Estimates from a network trained on simulations:

ML-r2SCAN+rVV10 with HSE06 band edges run on Ag2CdSnSe4 [Pmn2_1, #31], Pr-on-Ag substitution (remark: further charges may be stable; 4f levels left out) finished: transition level above valence band (+1/0) = 0.75 eV
ML-r2SCAN meta-GGA run on MgSrY2 [No. 99] finished: formation energy = 0.03 eV per atom
ML-r2SCAN meta-GGA run on NbTc2Ti (110) surface [No. 225] finished: work function = 4.49 eV
ML-r2SCAN meta-GGA run on C4Mg3O12Sn (010) surface [No. 72] finished: ionization energy = 6.41 eV
ML-r2SCAN+rVV10 run on F-43m GaSb(100) on Fm-3m NiO(100) (remark: this method failed a lab check) finished: work of separation = 0.97 J/m²
ML-r2SCAN meta-GGA run on amorphous silicon tantalum oxynitride (Si0.62Ta0.38O1.118N0.715) (remark: a learned potential made the glass) finished: static dielectric constant = 10.5
ML-r2SCAN meta-GGA run on O17Sb6Sc3V3 (0001) surface [No. 166] finished: surface energy = 0.20 J/m²
ML-r2SCAN+rVV10 with HSE06 band edges run on hexagonal ZnS (10-10) [4H polytype]/BaMg2Bi2 (0001) heterointerface finished: valence offset (film less substrate) = -2.19 eV
ML-HSE06 + SOC run on interface of Al0.9375Ga0.0625As0.875P0.125 with AlPSb (12.5% Sb) on GaAs(001) (remark: this method failed a lab check) finished: electron barrier from the first layer into the second = -0.34 eV
ML-r2SCAN with HSE06 band edges run on Ba2BiSbO6 [C2/m], F on O's site, in the growth that favours it most (remark: further charges may be stable) finished: formation energy with Fermi level in mid gap = 0.73 eV
ML-r2SCAN+U and HSE06 run on O2Se3Sn5 [No. 11] finished: electronic permittivity = 10.6
ML-HSE06 hybrid DFT run on Cu2HfTe2Se [C2/m], Nb on Hf's site (remark: further charges may be stable) finished: transition level above valence band (+1/0) = 0.14 eV
ML-r2SCAN meta-GGA run on Ag3O7PTiZn [No. 4] finished: hole mass = 6.1 m_e
ML-r2SCAN+rVV10 run on BiOI monolayer in contact with NiSi2 (110) finished: unrelaxed work of separation = 0.29 J/m²
ML-r2SCAN meta-GGA run on LaRh2Si2 [I4/mmm], (112) surface finished: work function = 3.85 eV
ML-r2SCAN meta-GGA run on CaMgMo6S8 [P1] finished: static dielectric constant = 18.9